Surrogate-model predictions

Compound & Symmetry & Case & Theory & Remark & Result \\
\hline
2H-WSe2 & P63/mmc & Be on W's site next to Sc on W's site & ML-estimated hybrid DFT (HSE06) & - & pair binding energy for Be$_{W}$′′ + Sc$_{W}$′ -> (Be$_{W}$-Sc$_{W}$)′′′ (isolated defects minus complex) -0.11 eV \\
α-Al$_2$O$_3$ & - & complex formed by an Al self-interstitial and a Fe dopant on an Al site & ML-hybrid DFT (HSE06) & shallow levels aren't counted & (0/+1) charge transition level below the CBM 1.68 eV \\
4H-SiC & P6$_3$mc, no. 186 & complex formed by an O dopant on a C site and a Be dopant on a C site & ML-estimated hybrid DFT (HSE06) & - & pair binding energy for Fermi energy at mid-gap (isolated defects minus complex) 2.36 eV \\
wurtzite AlN & P63mc & Be on Al's site next to W on Al's site & ML-predicted hybrid DFT (HSE06) & shallow levels aren't counted & (0/+1) charge transition level above the VBM 3.03 eV \\